Machine-learning estimates, not calculations

Tl (0001)/Bi2O3 (010)
functional: ML-predicted r2SCAN+rVV10
remark: this method failed a lab check: a work of adhesion's change between two substrates
work of interfacial separation per unit area: 0.48 J m-2

HfB2 (10-11) (P6/mmm) on a NdZn (111) (Pm-3m) substrate
functional: ML-predicted r2SCAN+rVV10
interface separation energy: 2.75 J m-2

Tl (0001)/TaN-terminated Ta2N (10−11)
functional: ML-predicted r2SCAN+rVV10
remark: this method has passed no lab check, and failed one on pairs that react
work of interfacial separation per unit area: 1.43 J m-2

Pm-3m Cu3Au(100) on Pnma PdSi(101)
functional: ML-predicted r2SCAN+rVV10
interface separation energy: 2.9 J m-2

W (111) (Im-3m) on a Pd (100) (Fm-3m) substrate
functional: ML-predicted r2SCAN+rVV10
interface separation energy: 4.88 J m-2

Fd-3m LaMg2(111) on Fm-3m NdSb(100)
functional: ML-predicted r2SCAN+rVV10
interface separation energy: 1.28 J m-2

I4/mcm Ir3Si(001) on Fm-3m ZrB12(100)
functional: ML-predicted r2SCAN+rVV10
interface separation energy: 5.28 J m-2

W (110) (Im-3m) on a BaAl2Te4 (100) (P4/nbm) substrate
functional: ML-predicted r2SCAN+rVV10
remark: this method failed a lab check: work of separation
interface separation energy: 1.79 J m-2

Bi (01-12) (R-3m) on a CrB (111) (Cmcm) substrate
functional: ML-predicted r2SCAN+rVV10
interface separation energy: 1.8 J m-2

Cr2AlC (0001) (P63/mmc) on an AlSb (111)B (F-43m) substrate
functional: ML-predicted r2SCAN+rVV10
remark: this method failed a lab check: work of separation
interface separation energy: 3.41 J m-2

W (100) (Im-3m) on a PdHg (110) (P4/mmm) substrate
functional: ML-predicted r2SCAN+rVV10
interface separation energy: 3.29 J m-2

TaO2 (110) (P42/mnm) on a Na (100) (Im-3m) substrate
functional: ML-predicted r2SCAN+rVV10
interface separation energy: 0.91 J m-2

HoS (100) (Fm-3m) on a ZrRu (110) (Pm-3m) substrate
functional: ML-predicted r2SCAN+rVV10
interface separation energy: 2.15 J m-2

PtCoO2 (01-12) (R-3m) on a Ta2C (01-11) (P-3m1) substrate
functional: ML-predicted r2SCAN+rVV10
interface separation energy: 3.32 J m-2

HfB12 (100) (Fm-3m) on a NbIr (100) (P4/mmm) substrate
functional: ML-predicted r2SCAN+rVV10
interface separation energy: 5.32 J m-2

Fe (110) (Im-3m) on a Sn (101) (I41/amd) substrate
functional: ML-predicted r2SCAN+rVV10
interface separation energy: 2.86 J m-2